SnVO(PO4) (P-1), Sn and P on each other's sites, charge: 0 by ML-DFT-r2SCAN -> close anti-site pair energy 3.99 eV
cubic Rh2P(111)/rhombohedral Ni3S2(10-11) stack, fit 3 by ML-r2SCAN+rVV10 (remark: this method failed a lab check) -> W_sep 1.93 J/m²
GaSb0.875As0.125/InP, pseudomorphic on GaSb(001) by ML-HSE06+SOC (remark: this method failed a lab check) -> barrier height for electrons going from the first layer to the second layer -0.25 eV
melt-quenched amorphous Nb–B–Al–O (14.7 at.% Nb, 14 at.% B, 5.5 at.% Al and 65.9 at.% O) by ML-r2SCAN with HSE06's shift (remark: a learned potential made the glass; this method failed a lab check) -> estimated Tauc band gap 4.42 eV
(001)-oriented ScNiRuIn surface (Pmmm) by ML-DFT-r2SCAN -> surface energy per unit area 1.75 J/m²
VRh3 on top of InAlP2(110) by ML-DFT-r2SCAN -> interfacial energy γ 0.06 J/m²
Hf(0001) on BaO-ended BaTiO3(001) (cubic perovskite structure) by ML-r2SCAN+rVV10 with HSE06 band edges -> n-type Schottky barrier height 0.02 eV
amorphous As43In25S32 by ML-DFT-r2SCAN (remark: a learned potential made the glass) -> static k value 17.8